Machine-learning estimates, not calculations

h-BN, defect pair of an Al atom occupying a B lattice site and a P atom occupying a B lattice site (AlB–PB) by ML-HSE06 → binding energy (positive if they attract) (between neutral defects) 0.7 eV
theta-Al2O3 [C2/m], Hf on Al's site next to interstitial Na by surrogate HSE06 → binding energy (positive if they attract) (between neutral defects) 1.86 eV
monoclinic HfO2 [P21/c], interstitial Co next to interstitial N by ML-predicted HSE06 → binding energy (positive if they attract) (Co_i(+1) + N_i(-1) → Co_i–N_i(0)) 0.92 eV
4H-SiC, defect pair of a Ge atom occupying a C lattice site and O in an interstitial position (Ge_C–Oᵢ) by surrogate HSE06 → binding energy (positive if they attract) (Ge_C(0) + O_i(+1) → Ge_C–O_i(+1)) 0.43 eV
Si-I, defect pair of N in an interstitial position and Ni in an interstitial position (Nᵢ–Niᵢ) by ML-predicted HSE06 → binding energy (positive if they attract) (N_i(-1) + Ni_i(0) → N_i–Ni_i(-1)) 0.86 eV
anatase TiO2 [I41/amd], La on Ti's site next to a vacancy of Ti by ML-HSE06 → binding energy (positive if they attract) (between neutral defects) 1.04 eV
alpha-quartz SiO₂ [P3₂21], defect pair of a Sn atom occupying a Si lattice site and the Si vacancy (SnSi–VSi) by estimated HSE06 → binding energy (positive if they attract) (Fermi level at mid-gap) 2.23 eV
zincblende GaAs [F4̄3m], defect pair of a Mo atom occupying a Ga lattice site and Co in an interstitial position (Mo_Ga–Coᵢ) by ML-predicted HSE06 → binding energy (positive if they attract) (between neutral defects) 0.85 eV